ML estimates for possibly hypothetical materials:

Calculations on ZnSnN₂ (Pna2₁, No. 33) with ML-r²SCAN+rVV10 yield a shear modulus of 69 GPa.
With ML-r2SCAN, we obtain for Sr2Ta3SnP6Ru2O31 (R3) (remark: without LO-TO splitting) a highest-frequency Γ mode without LO–TO splitting of 1175 cm-1.